Crystal	Functional	Remark	Interfacial work of separation [J/m^2]
film of rhombohedral SrCN2(01-12) on cubic Mg2Ge(110), coincidence cell 2	ML-r2SCAN+rVV10	this method failed a lab check	0.80
film of hexagonal Hf(0001) on tetragonal PdHg(110), coincidence cell 3	ML-r2SCAN+rVV10	this method failed a lab check	3.45
film of cubic LaS(100) on rhombohedral Sb2Te3(0001), coincidence cell 2	ML-r2SCAN+rVV10	this method failed a lab check	0.93
film of fcc Pt(111) on rhombohedral Ba2PCl(0001)	ML-r2SCAN+rVV10	this method failed a lab check	1.01
film of tetragonal BaSe3(001) on cubic InP(100)	ML-r2SCAN+rVV10	this method failed a lab check	1.59
P6/mmm MgB2(10-10) on F-43m HfPdSn(110)	ML-r2SCAN+rVV10	this method failed a lab check	3.57
film of tetragonal CdZnTe2(001) [zincblende (100)] on cubic TiC(100)	ML-r2SCAN+rVV10	this method failed a lab check	0.75
P-1 Te3SeO8(001) on Fm-3m SnF3(100)	ML-r2SCAN+rVV10	this method failed a lab check	0.29
film of zircon-type TaBO4(100) on monoclinic Ag2SiS3(001)	ML-r2SCAN+rVV10	this method failed a lab check	0.39
film of tetragonal NbAs(001) on tetragonal AlInP2(100) [zincblende (110)]	ML-r2SCAN+rVV10	this method failed a lab check	2.86
Fm-3m PbTe(110) on Pnma Sr3GeO(100)	ML-r2SCAN+rVV10	this method failed a lab check	1.20
film of δ-NbN(100) on antiperovskite K3OI(100)	ML-r2SCAN+rVV10	this method failed a lab check	1.23
film of rhombohedral Sb2Te2Se(0001) on fcc Ni(111)	ML-r2SCAN+rVV10	this method failed a lab check	1.45
Pnnm FeP2(010) on P-3m1 La2O3(0001)	ML-r2SCAN+rVV10	this method failed a lab check	0.95
film of hexagonal WC(10-10) on trirutile ZnSb2O6(101)	ML-r2SCAN+rVV10	this method failed a lab check	1.64
P63/mmc Ti2AlC(0001) on P6/mmm SrAg5(11-21)	ML-r2SCAN+rVV10	this method failed a lab check	2.92
film of anti-ThCr2Si2-type Gd2BiO2(101) on hexagonal SrCuAs(11-20)	ML-r2SCAN+rVV10	this method failed a lab check	1.11
film of hexagonal Ti2AlC(0001) on monoclinic Nb2Se(100)	ML-r2SCAN+rVV10	this method failed a lab check	3.11
film of Heusler Co2FeSi(110) on cubic BeS(110)	ML-r2SCAN+rVV10	this method failed a lab check	1.10
film of orthorhombic Pd3S(001) on tetragonal TaMoN(001)	ML-r2SCAN+rVV10	this method failed a lab check	2.19
P6/mmm La10Si8O3(10-10) on Pnma NiSi(011), fit 3	ML-r2SCAN+rVV10	this method failed a lab check	2.48
film of cubic KMgF3(110) on cubic GaP(110), coincidence cell 2	ML-r2SCAN+rVV10	this method failed a lab check	0.90
film of 1T'-MoTe2(001) on tetragonal TaMoN(001)	ML-r2SCAN+rVV10	this method failed a lab check	1.02
film of rock-salt NaI(110) on tetragonal Ca4As2O(001)	ML-r2SCAN+rVV10	this method failed a lab check	0.51
film of cubic Ta3Al2C(100) on rock-salt KF(100)	ML-r2SCAN+rVV10	this method failed a lab check	0.88
film of body-centered tetragonal In(101) on tetragonal CrO2(100)	ML-r2SCAN+rVV10	this method failed a lab check	1.72
film of hexagonal PbI2(0001) [4H polytype] on orthorhombic Si2N2O(110)	ML-r2SCAN+rVV10	this method failed a lab check	0.30
P63/mmc MnAs(10-10) on P2/c ScNbO4(110), fit 2	ML-r2SCAN+rVV10	this method failed a lab check	0.56
film of cubic InSb(110) on rhombohedral InGaZnO4(11-20)	ML-r2SCAN+rVV10	this method failed a lab check	0.74
film of hexagonal TiB2(0001) on cubic SrTl(100)	ML-r2SCAN+rVV10	this method failed a lab check	3.25
film of cubic GeTe(110) on cubic AlP(110)	ML-r2SCAN+rVV10	this method failed a lab check	0.74
film of tetragonal WB(001) on half-Heusler NbFeSb(100)	ML-r2SCAN+rVV10	this method failed a lab check	3.52